Surrogate-model predictions

We ran ML-predicted r²SCAN+rVV10 on P42/mnm IrO2(100) on Im-3 IrSb3(110) (remark: this method failed a lab check: work of separation) and found that its work of separation (WoS) is 2.4 J/m².
When LaOF(100) (P4/nmm) covered by Co(10-10) (P6_3/mmc) is calculated with ML-predicted r²SCAN+rVV10 (remark: this method failed a lab check: work of separation), the work of separation (WoS) is 1.4 J/m².
When CdZnTe2(100) (P-4m2) [zincblende (110)] covered by Ta2Se(001) (P4/nmm) is calculated with ML-predicted r²SCAN+rVV10 (remark: this method failed a lab check: work of separation), the work of separation (WoS) is 0.3 J/m².
We ran ML-predicted r²SCAN+rVV10 on Li3As(10-10) (P6_3/mmc) covered by PtIn2(111) (Fm-3m) (remark: this method failed a lab check: work of separation) and found that its work of separation (WoS) is 1.1 J/m².
When Pd2Si(10-10) (P-62m) covered by AcH2(111) (Fm-3m) is calculated with ML-predicted r²SCAN+rVV10, the work of separation (WoS) is 2.5 J/m².
We ran ML-predicted r²SCAN+rVV10 on Al3Sc(111) on Na2O(111) (antifluorite structure) (remark: this method failed a lab check: a work of adhesion's change between two substrates) and found that its interfacial cleavage energy is 0.5 J/m².
We ran ML-predicted r²SCAN+rVV10 on Pm-3n Nb3Au(100) on R-3m Sb(0001) and found that its work of separation (WoS) is 2.2 J/m².
When MgBe2N2(0001) (P-3m1) covered by Zn(0001) (P6_3/mmc) is calculated with ML-predicted r²SCAN+rVV10 (remark: this method failed a lab check: work of separation), the work of separation (WoS) is 0.6 J/m².
When Co2MnGa(100) (Fm-3m) covered by ScPt(110) (Pm-3m) is calculated with ML-predicted r²SCAN+rVV10, the work of separation (WoS) is 3.6 J/m².
We ran ML-predicted r²SCAN+rVV10 on Pnma Ca2Ge(001) on R-3m KLaO2(10-14) and found that its work of separation (WoS) is 0.7 J/m².
We ran ML-predicted r²SCAN+rVV10 on CaNb2O4(010) (Pbcm) covered by Ti(0001) (P6_3/mmc) (remark: this method failed a lab check: work of separation) and found that its work of separation (WoS) is 1.3 J/m².
When Sn(101) (I4_1/amd) covered by Ti(0001) (P6_3/mmc) is calculated with ML-predicted r²SCAN+rVV10, the work of separation (WoS) is 2.9 J/m².
When Pmn21 AgCu2PS4(010) on P4/nmm BiOBr(001) is calculated with ML-predicted r²SCAN+rVV10, the work of separation (WoS) is 0.3 J/m².
We ran ML-predicted r²SCAN+rVV10 on BaMg2Sb2(0001) (P-3m1) covered by CoSn2(101) (I4/mcm) (remark: this method failed a lab check: work of separation) and found that its work of separation (WoS) is 0.8 J/m².
When MoSi2(101) (I4/mmm) covered by NbN(10-10) (P-6m2) is calculated with ML-predicted r²SCAN+rVV10, the work of separation (WoS) is 2.5 J/m².
When C2/m Gd3BiO3(100) on Pm-3m BaSnO3(110) is calculated with ML-predicted r²SCAN+rVV10, the work of separation (WoS) is 2.2 J/m².
We ran ML-predicted r²SCAN+rVV10 on ZnF2(110) (P4_2/mnm) covered by Ba2ZnAs2(010) (Ibam) and found that its work of separation (WoS) is 0.9 J/m².
When Pa(110) (I4/mmm) covered by Ti3Al(20-21) (P6_3/mmc) is calculated with ML-predicted r²SCAN+rVV10, the work of separation (WoS) is 3.5 J/m².
When TmTl(100) (Pm-3m) covered by La(0001) (P6_3/mmc) is calculated with ML-predicted r²SCAN+rVV10, the work of separation (WoS) is 2.3 J/m².
We ran ML-predicted r²SCAN+rVV10 on I4/mcm TiSb2(110) on P4/nmm LaCuOSe(101) (remark: this method failed a lab check: work of separation) and found that its work of separation (WoS) is 1.4 J/m².
When Rb2O(110) (Fm-3m) covered by Sm2O2S(0001) (P-3m1) is calculated with ML-predicted r²SCAN+rVV10, the work of separation (WoS) is 0.6 J/m².
We ran ML-predicted r²SCAN+rVV10 on Ni(111) (Fm-3m) covered by LaSn3(100) (Pm-3m) and found that its work of separation (WoS) is 2.9 J/m².
When KSmS2(10-14) (R-3m) covered by LaMg2(110) (Fd-3m) is calculated with ML-predicted r²SCAN+rVV10 (remark: this method failed a lab check: work of separation), the work of separation (WoS) is 1.1 J/m².
When P4/mmm MnPd(101) on Pnma MoO3(100) is calculated with ML-predicted r²SCAN+rVV10 (remark: this method failed a lab check: work of separation), the work of separation (WoS) is 1.8 J/m².